Estimated by a model fitted to DFT

We ran estimated r2SCAN+rVV10 on SrHg(111) grown on 4H SiC(112̄0) (remark: this method failed a lab check: work of separation) and found that its work of separation is 1.83 J m-2.
When CuSe₂(010) grown on FeNi₃(100) is calculated with estimated r2SCAN+rVV10, the work of separation is 2.42 J m-2.
We ran estimated r2SCAN+rVV10 on C2/m Ga4GeO8(001) on I-42d AgAlTe2(110) and found that its work of separation is 0.92 J m-2.
We ran estimated r2SCAN+rVV10 on LaRh₂(111) grown on CaGa₄O₇(100) (remark: this method failed a lab check: work of separation) and found that its work of separation is 3.15 J m-2.
When CuAu₃(100) grown on Pd₇Se₄(010) is calculated with estimated r2SCAN+rVV10, the work of separation is 2.49 J m-2.
When Co₂Si(100) grown on TaC(100) is calculated with estimated r2SCAN+rVV10, the work of separation is 4.35 J m-2.
When V-terminated V₃Si(111) (A15 type) with a Pd(111) overlayer is calculated with estimated r2SCAN+rVV10 (remark: this method has passed no lab check, and failed one on pairs that react), the work of separation is 4.61 J m-2.
When Pm-3m Ni3Ge(111) on Pm-3m YbPd(111) is calculated with estimated r2SCAN+rVV10, the work of separation is 3.05 J m-2.
We ran estimated r2SCAN+rVV10 on Fd-3m ZnGa2O4(110) on R-3m B6P(10-11) and found that its work of separation is 2.23 J m-2.
We ran estimated r2SCAN+rVV10 on Fm-3m Ac(111) on P63mc CdS(10-10) (remark: this method failed a lab check: work of separation) and found that its work of separation is 1.56 J m-2.
We ran estimated r2SCAN+rVV10 on Pm-3m HfRu(110) on Pmmn Ag3Sn(001) and found that its work of separation is 2.73 J m-2.
We ran estimated r2SCAN+rVV10 on Ag₃PS₄(100) grown on Ba₂ZrO₄(001) and found that its work of separation is 0.81 J m-2.
When GaPO₄(011̄2) (berlinite type) with an Ir(111) overlayer is calculated with estimated r2SCAN+rVV10 (remark: this method failed a lab check: a work of adhesion's change between two substrates), the work of separation is 1.03 J m-2.
We ran estimated r2SCAN+rVV10 on PbS(100) grown on BaO₂(001) and found that its work of separation is 0.41 J m-2.
When MgAu(110) grown on NbP(103) is calculated with estimated r2SCAN+rVV10, the work of separation is 1.76 J m-2.
When Na₂O(111) (antifluorite type) with a Pt(001) overlayer is calculated with estimated r2SCAN+rVV10 (remark: this method failed a lab check: a work of adhesion's change between two substrates), the work of separation is 0.84 J m-2.